# Properties predicted by machine learning for materials that may not exist (not first-principles results)

Calculations on orthorhombic Ir3Au (#65) with ML-r2SCAN meta-GGA yield a shear modulus μ of 125 GPa.

With ML-r2SCAN meta-GGA, we obtain for the (100) surface of HfZr3N4 (Pm-3m) a r2SCAN-calculated fluorine adsorption energy ΔE_F of -2.73 eV.

Calculations on glassy Ge25S44Te31 with ML-r2SCAN+rVV10 (remark: a learned potential made the glass) yield a Young's modulus (Y) of 17.0 GPa.

With ML-r2SCAN meta-GGA, we obtain for triclinic RbTeOF5 (#1) a bulk modulus of 14.9 GPa.

With ML-r2SCAN+rVV10, we obtain for trigonal TlGaZrCl6 (#163) a conduction-band effective mass of 6.2 m0.

Calculations on Ca-doped hcp-Co at 550 K with ML-r2SCAN meta-GGA yield a ΔG_seg at grain boundaries of -1.38 eV.

Calculations on a (100) slab of tetragonal Tc2FeB2 (#127) with ML-r2SCAN meta-GGA yield an electron work function of 4.56 eV.

With ML-RPBE, we obtain for a (121) slab of tetragonal CoPt4 (#87) an OH adsorption energy using the revised PBE functional of Hammer, Hansen and Nørskov of 0.65 eV.

With ML-r2SCAN+rVV10 with HSE06 band edges, we obtain for tetragonal CoGa3 (001)/cubic SrO (100) (remark: this method failed a lab check) a φ_Bn of 1.53 eV.

Calculations on the (001) surface of GaMo2S2Cl7 (C2/c) (from the bulk band edges) with ML-r2SCAN+U+rVV10 yield an E_vac − E_VBM of 6.68 eV.

With ML-r2SCAN meta-GGA, we obtain for orthorhombic Mg8Cu2Zn (#71) a shear modulus μ of 28.8 GPa.

Calculations on trigonal ZnPt2Se3 (#164) with ML-HSE06 hybrid DFT yield a predicted band-gap energy of 0.05 eV.

Calculations on tetragonal BaSrRePt3 (#123) with ML-r2SCAN meta-GGA yield a bulk modulus of 93 GPa.

With ML-r2SCAN+rVV10, we obtain for monoclinic La6AuS5 (#12) a ΔE_f of -2.17 eV per atom.

Calculations on a (001) slab of monoclinic Tl2HgBr8 (#12) with an ML model of the study of adsorption in HSE06 (starting from r2SCAN's structures) yield a ΔE_ads(OH) at the HSE06 level of 2.21 eV.

With ML-DFT (PBEsol), we obtain for orthorhombic NpGe (#63) an intrinsic resistivity at 300 K of 84 micro-ohm cm.

With ML-r2SCAN meta-GGA, we obtain for a (100) slab of orthorhombic Sr4AlGa5Cu (#62) an electron work function of 3.03 eV.

Calculations on triclinic NdSmGaLaO6 (#2) with ML-HSE06 hybrid DFT yield a high-frequency dielectric constant of 4.20.

Calculations on Ru (10-10)/ML α-In2Se3 (tetrahedral In down) with ML-r2SCAN+rVV10 yield an unrelaxed work of adhesion of 4.29 J/m^2.

Calculations on a (101) slab of tetragonal La5PdCu2 (#140) with ML-r2SCAN meta-GGA yield an electron work function of 2.73 eV.

Calculations on rhombohedral NaNdSe2 (#166) with ML-r2SCAN+rVV10 yield a bulk modulus of 41.6 GPa.

Calculations on amorphous Al47Er33Si13Ta7 oxide with ML-r2SCAN meta-GGA (remark: a learned potential made the glass) yield a ΔE_form of -3.18 eV per atom.

With ML-r2SCAN+U, we obtain for monoclinic Ta4GeW3O16 (#12) a shear modulus μ of 95 GPa.

Calculations on cubic MnIrFH6 (#216) with ML-r2SCAN meta-GGA yield a conduction-band effective mass of 0.95 m0.

Calculations on rhombohedral Ag7SrZrTa7O24 (#146) with ML-r2SCAN meta-GGA yield a r2SCAN-calculated ε_inf of 5.51.

Calculations on Sm3InC (Pm-3m) with ML-r2SCAN meta-GGA (remark: 4f levels left out) yield a predicted band-gap energy of 0.00 eV.

Calculations on a (110) slab of tetragonal silver selenogallate (#122) with ML-r2SCAN+rVV10 yield an E_vac − E_VBM of 5.92 eV.

With ML-r2SCAN+rVV10, we obtain for orthorhombic ordered In2.5Ga0.5Bi (#55) a predicted band-gap energy of 0.00 eV.

Calculations on monoclinic Ag2TiV2S6 (#12) with ML-r2SCAN+rVV10 (remark: without LO-TO splitting) yield a highest phonon wavenumber at q = 0 (without LO–TO splitting) of 390 cm-1.

Calculations on a Bi3Ta/a-HfO2 gate stack with ML-r2SCAN meta-GGA (remark: a learned potential made the glass; this method failed a lab check) yield an effective work function (EWF) of 4.35 eV.

With an ML model of the study of a defect (r2SCAN, against HSE06's band edges), we obtain for I on S's site in Mg2BeS3 (Cmc21) (remark: further charges may be stable) a defect formation energy for a midgap Fermi level, minimized over the allowed atomic chemical potentials of 0.93 eV.

With ML-RPBE, we obtain for a (0001) slab of rhombohedral Sc2U2Ni2Sn2Pd (#166) a ΔE_N (RPBE) of -1.54 eV.